ML-r²SCAN+U+rVV10 shifted to the HSE06 gap gives CrCo₁₀MoO₂₄ (C2/m, #12) a birefringence at long wavelengths of 0.65.
ML-r²SCAN shifted to the HSE06 gap gives SmDy₃In₄O₁₂ (P1, #1) a refractive index at 589 nm of 2.03.
ML-DFT (r2SCAN) predicts that NbMo₂Si₆ (C222, #21) has an interband ε2 (1 eV) of 9.0.
ML-r²SCAN+U predicts that Sr₄Te₃VO₁₂ (Fmmm, #69) has a distance to the next valence band of its spin of 0.429 eV.
ML-DFT (r2SCAN) predicts that ZrZn15Ag9 (P21) has an absorption of a small sphere in water (700 to 1350 nm) of 2.86 μm²/μm³.
ML-r²SCAN+rVV10 predicts that YScSbSe (R3m, #160) has a volume of 24.8 Å³/atom.
ML-r²SCAN and PBEsol+U gives Ba₂Zr₃RuF₂₀ (P1, #1) an electronic polarisability of 29.7 Å³ per formula unit.
ML-r²SCAN+rVV10 gives tetragonal BaWO₄ (112) on top of HfO₂ (010) (Pbca) a shortest distance across of 2.12 Å.